Machine-learning estimates, not calculations

Q: What does ML-r²SCAN+rVV10 give for a LaMg2(100)/FeAl3Si2(001) junction?
A: The separation work is 3.04 J/m^2.

Q: What does ML-r²SCAN+rVV10 give for R-3m Sb(0001) on P63/mmc Ru2B3(10-10)?
A: The separation work is 1.36 J/m^2.

Q: What does ML-r²SCAN+rVV10 give for a β-W(110)/Ge(110) junction (remark: this method failed a lab check: work of separation)?
A: The separation work is 4 J/m^2.

Q: What does ML-r²SCAN+rVV10 give for a cubic CuI(110)/K2S3(110) junction?
A: The separation work is 0.37 J/m^2.

Task: estimate the ML-r²SCAN+rVV10 result for a Zr2InN(0001)/Cu2GeTe3(010) junction.
Answer: separation work 2.6 J/m^2

Task: estimate the ML-r²SCAN+rVV10 result for a PdCoO2(01-15)/Fe4N(100) junction.
Answer: separation work 4.31 J/m^2

Task: estimate the ML-r²SCAN+rVV10 result for Fm-3m Al(111) on P-4m2 Ga2AsP(100) [zincblende (110)] (remark: this method failed a lab check: work of separation).
Answer: separation work 1.04 J/m^2

Q: What does ML-r²SCAN+rVV10 give for a Ta(111)/Fe(111) junction?
A: The separation work is 4.86 J/m^2.